Output of a DFT surrogate for possibly hypothetical materials (not simulated directly).

## CsNaSe5 (space group Cm, monoclinic)
ML-r2SCAN + SOC results
spin-splitting coefficient α for conduction electrons: 0.1856 eV Å

## Li14Mg2O9 (space group P-3, trigonal)
ML-r2SCAN + SOC results
spin-splitting coefficient α for conduction electrons: 0.0000 eV Å

## KBBr2Cl2 (space group C2/c, monoclinic)
ML-r2SCAN + SOC results
spin-splitting coefficient α for conduction electrons: 0.0000 eV Å

## FrAg3Br4 (space group Cmmm, orthorhombic)
ML-r2SCAN + SOC results
spin-splitting coefficient α for conduction electrons: 0.0000 eV Å

## Na5IO6 (space group C2/m)
ML-r2SCAN + SOC results
spin-splitting coefficient α for conduction electrons: 0.0000 eV Å

## Na5La4Si4O16F (space group I-4, tetragonal)
ML-r2SCAN + SOC results
spin-splitting coefficient α for conduction electrons: 0.0610 eV Å

## TiOH2 (space group Pca21, orthorhombic)
ML-r2SCAN + SOC results
spin-splitting coefficient α for conduction electrons: 0.0970 eV Å

## Rb2PbS2 (space group P21/c)
ML-r2SCAN + SOC results
spin-splitting coefficient α for conduction electrons: 0.0000 eV Å

## CsAl(NH2)4 (space group P4/n)
ML-r2SCAN + SOC results
spin-splitting coefficient α for conduction electrons: 0.0000 eV Å

## LiAl(NH2)4 (space group P4/n, tetragonal)
ML-r2SCAN + SOC results
spin-splitting coefficient α for conduction electrons: 0.0000 eV Å

## BaZrSe3 (space group Pnma, orthorhombic)
ML-r2SCAN + SOC results
spin-splitting coefficient α for conduction electrons: 0.0000 eV Å

## H37C29SN5O4 (space group P-1, triclinic)
ML-r2SCAN + SOC results
spin-splitting coefficient α for conduction electrons: 0.0000 eV Å

## BaY2F8 (space group I-42m, tetragonal)
ML-r2SCAN + SOC results
spin-splitting coefficient α for conduction electrons: 0.0649 eV Å

## AmSc3S6 (space group Pc, monoclinic)
ML-r2SCAN + SOC results
spin-splitting coefficient α for conduction electrons: 0.0961 eV Å

## CuPd2F11 (space group P42/m)
ML-r2SCAN + SOC results
spin-splitting coefficient α for conduction electrons: 0.0000 eV Å

## Th(SO4)(TeO3) (space group P21/c, monoclinic)
ML-r2SCAN + SOC results
spin-splitting coefficient α for conduction electrons: 0.0000 eV Å

## C15H12N2O6 (space group P-1)
ML-r2SCAN + SOC results
spin-splitting coefficient α for conduction electrons: 0.0000 eV Å

## Ga2SnF8 (space group P-3m1, trigonal)
ML-r2SCAN + SOC results
spin-splitting coefficient α for conduction electrons: 0.0000 eV Å

## LiTa(BO3)2 (space group R-3)
ML-r2SCAN + SOC results
spin-splitting coefficient α for conduction electrons: 0.0000 eV Å

## KNa2ScBr6 (space group R3, rhombohedral)
ML-r2SCAN + SOC results
spin-splitting coefficient α for conduction electrons: 0.0688 eV Å

## CsAsF6 (space group R-3, rhombohedral)
ML-r2SCAN + SOC results
spin-splitting coefficient α for conduction electrons: 0.0000 eV Å

## Ge8H10K2O10 (space group P21/c, monoclinic)
ML-r2SCAN + SOC results
spin-splitting coefficient α for conduction electrons: 0.0000 eV Å

## C16H30N4O2Se2 (space group P-1, triclinic)
ML-r2SCAN + SOC results
spin-splitting coefficient α for conduction electrons: 0.0000 eV Å

## K2CeSc2S6 (space group C2/m, monoclinic)
ML-r2SCAN + SOC results
spin-splitting coefficient α for conduction electrons: 0.0000 eV Å

## K2TiI2Cl4 (space group I4/mmm, tetragonal)
ML-r2SCAN + SOC results
spin-splitting coefficient α for conduction electrons: 0.0000 eV Å

## KBaP (space group P4/nmm, tetragonal)
ML-r2SCAN + SOC results
spin-splitting coefficient α for conduction electrons: 0.0000 eV Å

## Lu3H10C8Se2N3 (space group R3, rhombohedral)
ML-r2SCAN + SOC results
spin-splitting coefficient α for conduction electrons: 0.1330 eV Å

## FrNaAl2Br8 (space group R-3)
ML-r2SCAN + SOC results
spin-splitting coefficient α for conduction electrons: 0.0000 eV Å

## Ba2CdTeO6 (space group R-3m, rhombohedral)
ML-r2SCAN + SOC results
spin-splitting coefficient α for conduction electrons: 0.0000 eV Å

## KCe(NH2)4 (space group C2/c, monoclinic)
ML-r2SCAN + SOC results
spin-splitting coefficient α for conduction electrons: 0.0000 eV Å

## Ra2TeS (space group P21)
ML-r2SCAN + SOC results
spin-splitting coefficient α for conduction electrons: 0.0872 eV Å